cobalt-nickel-zirconium glass (56 at.% Co, 29 at.% Ni and 15 at.% Zr); ML-r²SCAN (remark: a learned potential made the glass); energy of formation -0.05 eV per atom
amorphous Ga31.6Pb10.5O57.9; ML-r²SCAN+rVV10 (remark: a learned potential made the glass); energy of formation -1.88 eV per atom
amorphous Hf85Al15 oxynitride with 34% N; ML-r²SCAN+rVV10 (remark: a learned potential made the glass); energy of formation -2.94 eV per atom
amorphous germanium-antimony-tellurium (54 at.% Ge, 29 at.% Sb and 17 at.% Te); ML-r²SCAN+rVV10 (remark: a learned potential made the glass); energy of formation 0.14 eV per atom